Within ML-DFT-r2SCAN, Fe4Cu20Ni3Pt21 (space group Cmmm) is found to have a cohesive energy (E_coh) of 5.03 eV/atom.